None of the values below was calculated or measured; each is a machine-learned estimate of what the named method would yield. Some random noise has been added.

We report the ML-predicted HSE06 pairing energy (isolated neutral defects minus neutral pair, positive if bound) for the product of the F interstitial falling into the As vacancy in zinc-blende BAs as 4.7 eV.
The ML-predicted HSE06 number for the pair stabilization energy (energy saved by combining two neutral defects into a neutral complex) of the Ti_Al substitutional defect directly beside C at a site normally held by O in Al2O3 (R-3c) is 4.8 eV.
As for a pair of adjacent defects in monolayer MoSe2 comprising Si at a site normally held by Se and a single B adatom, the pair dissociation energy (energy needed to split the neutral pair into isolated neutral defects) with ML-predicted HSE06 comes out at 1.7 eV.
According to ML-predicted HSE06, the binding energy (neutral pair relative to its separate neutral parts, positive if bound) for one Se atom in place of a host As atom next to vanadium at an interstitial site in zinc-blende BAs equals 0.2 eV.
Density functional theory with ML-predicted HSE06 puts the complex binding energy (sum of the two neutral formation energies minus that of the neutral pair) for the nearest-neighbour pair of interstitial Ti and one Ag atom in place of a host Ca atom in CaF2 at about 7.8 eV.
Within the ML-predicted HSE06 approximation, the pair stabilization energy (energy saved by combining two neutral defects into a neutral complex) for the first-neighbour pair formed by Fe at an interstitial site and Pt at an interstitial site in wurtzite ZnO takes the value about 1.3 eV.
Q: What is the ML-predicted HSE06 pair binding energy for Bi at a site normally held by As and an extra Li atom between lattice sites on neighbouring sites in GaAs (remark: all defects neutral)? A: 0.3 eV.
Estimated pair binding strength (energy by which the neutral pair lies below its separate neutral constituents) for B at an interstitial site in the first coordination shell of an extra Al atom between lattice sites in CdTe (ML-predicted HSE06): 2.44 eV.
The predicted neutral-state binding energy for the S_O substitutional defect and the N_O substitutional defect side by side in quartz-type GeO2, using ML-predicted HSE06, is 0.5 eV.
For Sb occupying one O site and an interstitial Zn atom on neighbouring sites in tetragonal SrTiO3, the ML-predicted HSE06 neutral complex binding energy is about 2.78 eV.
